H₃NbF₁₀ (Cmcm) / ML-DFT (r2SCAN) / K/G: 2.02